Estimates for ideal, clean interfaces

[surrogate r2SCAN+rVV10] film of CaMg2N2 (0001) on CsCuO (010): work of separation = 0.54 J/m²
[surrogate r2SCAN+rVV10] film of NdHg (110) on Mg2Ge (110) (remark: this method failed a lab check: work of separation): work of separation = 1.58 J/m²
[surrogate r2SCAN+rVV10] film of Ir (110) on Ti5Si4 (101): work of separation = 5.76 J/m²
[surrogate r2SCAN+rVV10] P63/mmc Ti(0001) on Pm-3m YZn(110): work of separation = 3.06 J/m²
[surrogate r2SCAN+rVV10] film of Ta2Se (001) on CoO (100) (remark: this method failed a lab check: work of separation): work of separation = 0.78 J/m²
[surrogate r2SCAN+rVV10] film of TiSi2 (001) [Fddd] on SrGa4 (101): work of separation = 2 J/m²
[surrogate r2SCAN+rVV10] film of TmIn3 (111) on In (001): work of separation = 1.27 J/m²
[surrogate r2SCAN+rVV10] film of TaB (010) on CrB (010): work of separation = 5.94 J/m²
[surrogate r2SCAN+rVV10] film of Fe2B (211) on V2C (110): work of separation = 4.58 J/m²
[surrogate r2SCAN+rVV10] film of NiAl (110) on ZrRu (110): work of separation = 3.77 J/m²
[surrogate r2SCAN+rVV10] Ir (001)/NiSi2 (111) stack (remark: this method has passed no lab check, and failed one on pairs that react): work of separation = 4.66 J/m²
[surrogate r2SCAN+rVV10] film of TiTe2 (0001) on TiRe (110): work of separation = 2 J/m²
[surrogate r2SCAN+rVV10] film of Hf2Ge (101) on Na2Te (110) (remark: this method failed a lab check: work of separation): work of separation = 0.78 J/m²
[surrogate r2SCAN+rVV10] Re (0001)/ZnO (11−20) stack (remark: this method failed a lab check: a work of adhesion's change between two substrates): work of separation = 2 J/m²
[surrogate r2SCAN+rVV10] film of Mo3B2 (110) on MgO (100) (remark: this method failed a lab check: work of separation): work of separation = 1.32 J/m²
[surrogate r2SCAN+rVV10] P42/mnm CoF2(101) on P212121 BaSiO3(001): work of separation = 1.08 J/m²
[surrogate r2SCAN+rVV10] film of ThRh3 (110) on SrSnO3 (010) (remark: this method failed a lab check: work of separation): work of separation = 2.8 J/m²
[surrogate r2SCAN+rVV10] Pnma IrGe(011) on P-6m2 WC(10-10): work of separation = 2.76 J/m²
[surrogate r2SCAN+rVV10] Pd (111)/TiAl-ended Ti3AlC (111) stack (remark: this method has passed no lab check, and failed one on pairs that react): work of separation = 5.27 J/m²
[surrogate r2SCAN+rVV10] Pm-3m YPd3(111) on Pm-3m Ti3InN(100): work of separation = 2.93 J/m²
[surrogate r2SCAN+rVV10] Fm-3m Ag(111) on I41/amd Mo2N(001): work of separation = 2.25 J/m²
[surrogate r2SCAN+rVV10] film of cubic CdS (100) on VFeSb (100): work of separation = 2.31 J/m²
[surrogate r2SCAN+rVV10] AgMg(110) on RhSi(110) (FeSi structure) (remark: this method has passed no lab check, and failed one on pairs that react): work of separation = 2.28 J/m²
[surrogate r2SCAN+rVV10] film of tetragonal YSi2 (103) on PbI2 (0001) (remark: this method failed a lab check: work of separation): work of separation = 0.24 J/m²
[surrogate r2SCAN+rVV10] film of Pt2Ge3 (100) on Pd2Si (10-10): work of separation = 3.33 J/m²
[surrogate r2SCAN+rVV10] Cd (0001)/rutile-structured TiO2 (101) stack (remark: this method failed a lab check: a work of adhesion's change between two substrates): work of separation = 0.58 J/m²
[surrogate r2SCAN+rVV10] 4H SiC(0001)B on P21/m V2O5(001): work of separation = 1.56 J/m²
[surrogate r2SCAN+rVV10] Pm-3m NdCd(111) on Fm-3m Al(111): work of separation = 2.1 J/m²
[surrogate r2SCAN+rVV10] film of Hf (0001) on PdTe (0001): work of separation = 3.36 J/m²
[surrogate r2SCAN+rVV10] P-6m2 WC(11-20) on Fm-3m La(100): work of separation = 3.41 J/m²
[surrogate r2SCAN+rVV10] film of LiPb (11-20) on PtGe2 (110): work of separation = 1.1 J/m²
[surrogate r2SCAN+rVV10] P21/c Ba2TiO4(010) on Imma Zn2SnO4(101) [spinel (111)]: work of separation = 1.69 J/m²